Surrogate-model predictions

Calculations on the hexagonal Ru₇B₃ (0001)/hexagonal LaGa₂ (0001) interface with ML-estimated r2SCAN+rVV10 yield a work per unit area to separate the interface into two free surfaces of 3.92 J/m².